Estimates from a network trained on simulations.

Q: What does ML-hybrid DFT (HSE06) give for Ra$_2$ZrMoO$_6$ (P2$_1$/c)?
A: The predicted least direct gap is 1.21 eV.